Surrogate-model predictions

compound	theory	ideal work of separation [J/m2]
ZrMo2(100) covered by Ru5Si3(010)	ML-predicted r²SCAN+rVV10	5.14